C11H15NO2 (space group P2_1, #4) by ML-r2SCAN+rVV10 => CBM effective mass 6.0 m0
AcZnSbO (space group Cmcm) by ML-HSE => predicted band gap E_g 0.26 eV
K3LuGe2O7 (space group P63/mmc), K on Lu's site by ML-r2SCAN with HSE06 band edges (remark: further charges may be stable) => donor level (1+/0) above E_v 0.81 eV
CaRu2Al10 (space group Cmcm), Ca and Ru on each other's sites, charge: 0 by ML-r²SCAN => energy cost of swapping two nearby atoms 3.67 eV
NaGeB5O9 (space group P2_1/c, #14), Na-on-Ge antisite (NaGe) by ML-r2SCAN with HSE06 band edges (remark: further charges may be stable) => acceptor level (0/1-) above E_v 1.93 eV
Cu2CdSiTe4(001)/La2GeI2(0001) junction by ML-r2SCAN+rVV10 (remark: this method failed a lab check) => W_sep 0.24 J/m2
Mn2VS4 (space group P-1, #2), temperature: 300 by ML-r²SCAN => isotropic average of the lattice thermal conductivity tensor at room temperature without isotopic disorder (phonon Boltzmann equation, r2SCAN meta-GGA) 6.9 W/(m K)
P63/mmc Hf2S(10-10) on P-3m1 AgScSe2(10-10), fit 2 by ML-r2SCAN+rVV10 with HSE06 band edges (remark: this method failed a lab check) => barrier height Φ_Bn 0.47 eV
SbBO4 (space group I4_1/amd, #141) by ML-HSE => static dielectric constant κ 11.6
Ba3Y2Si3O12 (space group Ia-3d, #230) by ML-r²SCAN => predicted band gap E_g 4.12 eV
praseodymium oxyiodide (001)/strontium oxide (100) junction by ML-r2SCAN+rVV10 (remark: this method failed a lab check) => W_sep 0.27 J/m2
In0.4375Ga0.5625As/In0.1875Al0.8125As0.6875Sb0.3125 on InAs(001) by ML-HSE06 + SOC (remark: this method failed a lab check) => band offset VBM(In0.4375Ga0.5625As) − VBM(In0.1875Al0.8125As0.6875Sb0.3125) 0.16 eV
KTh2Te3 (space group P-3m1, #164) by ML-r²SCAN => bulk modulus B_0 40.6 GPa
Ag2ZnO2 (space group P4_32_12, #96) by ML-r2SCAN+U => orientation-averaged linear expansion coefficient α(300 K) 8.1 ×10⁻⁶ K⁻¹
Mg3Sb6Te14As2Se (space group P1, #1) by ML-r2SCAN and r2SCAN+rVV10 => static dielectric constant κ 37.8
La3In8Zn3 (space group C2/m) by ML-r²SCAN => bulk modulus B_0 60 GPa
Ge(SeO3)2 (space group P2_1/c, #14) by ML-HSE => high-frequency dielectric constant ε_∞ 3.22
Ta3Bi4P3N14 (space group P-42_1m, #113) by ML-r2SCAN+D4 => formation energy per atom -0.58 eV atom⁻¹
Cu3Au(111) deposited on calcium sulfide (100) by ML-r2SCAN+rVV10 with HSE06 band edges (remark: this method failed a lab check) => barrier height Φ_Bn 1.02 eV
AuSiTe (space group P2_1/c, #14), (010) surface plane, from the bulk band edges by ML-r²SCAN => ionization energy 4.97 eV
Al10Cu2RuPt2Rh10 (space group Immm), (100) surface by ML-r²SCAN => WF 4.87 eV
SrB2S4 (space group P2_1/c, #14), Fe dopant on a Sr site (FeSr) by ML-DD-RSH-CAM (remark: further charges may be stable) => acceptor level (0/1-) above E_v 2.80 eV
non-crystalline HfO2–Al2O3–CaO–Na2O (58.5 mol% HfO2, 15.2 mol% Al2O3, 19.5 mol% CaO, 6.7 mol% Na2O) by ML-r2SCAN+rVV10 (remark: a learned potential made the glass) => formation energy -3.47 eV atom⁻¹
RbCaBrCl2 (space group P4/mmm) by ML-r2SCAN+rVV10 => CBM effective mass 0.40 m0